## TaC contact on N-terminated diamond(100)
ML-r2SCAN with HSE06 band edges results
remark: this method failed a lab check
φBn: 3.22 eV

## In2Nb3S6 (R32)
ML-r2SCAN+rVV10 results
intraband plasma frequency: 2.14 eV

## BaHf0.25Ge0.75O3/YGa0.25Lu0.75O3 heterojunction, strained to SrTiO3 (001)
an ML model of a dielectric-dependent hybrid + SOC results
remark: this method failed a lab check
hole barrier from BaHf0.25Ge0.75O3 into YGa0.25Lu0.75O3: -0.60 eV

## Sc3Co (Cmcm)
ML-r²SCAN results
bulk elastic modulus: 65 GPa

## FeMnB4S8 (F-43m), at 300 K
ML-r²SCAN results
lattice contribution to thermal conductivity in the isotopically pure limit: 13.1 W/m·K

## Pnma Li3PO4(101) on top of R-3m SnSb2Te4(0001)
ML-r2SCAN+rVV10 with HSE06 band edges results
hole barrier from Li3PO4 into SnSb2Te4: -2.89 eV

## Al3In3Ge3PbSe10 (Ima2), neutral germanium vacancy, Ge-rich
ML-r2SCAN+rVV10 results
ΔEf: 0.47 eV

## V6Fe3AgAs6Ru2 (P-1)
ML-r²SCAN results
shear modulus G: 61 GPa

## film of Zn(0001) on Mo-terminated MoC(0001) (tungsten carbide type)
ML-r2SCAN+rVV10 results
remark: this method failed a lab check
interfacial work of separation: 3.10 J m⁻²

## melt-quenched amorphous Se0.77Sb0.2S0.03
ML-r2SCAN+D3 results
remark: a learned potential made the glass
predicted Eg excluding tail states: 1.07 eV

## melt-quenched amorphous Te0.66Sb0.25Ge0.09
ML-r2SCAN+rVV10 results
remark: a learned potential made the glass
elastic modulus (E): 21.2 GPa

## Ta2CN4 (Fm-3m)
ML-r²SCAN results
electrical resistivity at 300 K: 67 uOhm cm

## P21 HfZrO4(10-2) [ferroelectric hafnia (210)] on top of P63/mmc MoTe2(0001)
ML-r2SCAN+rVV10 with HSE06 band edges results
hole barrier from HfZrO4 into MoTe2: -2.06 eV

## MgGeN2 (magnesium germanium nitride) (I-42d), temperature: 300
ML-r2SCAN+rVV10 results
mean κ_lat at 300 K with no phonon–isotope scattering (r2SCAN phonon BTE): 79 W/m·K

## In0.125Ga0.875As0.3125P0.6875/GaAsP (50% P) heterojunction, strained to GaAs (001)
ML-HSE06 + SOC results
remark: this method failed a lab check
electron barrier from In0.125Ga0.875As0.3125P0.6875 into GaAs0.5P0.5: 0.05 eV

## I4/mcm KN3(100) on top of Fm-3m Ba2MgWO6(110)
ML-r2SCAN+rVV10 with HSE06 band edges results
hole barrier from KN3 into Ba2MgWO6: 0.40 eV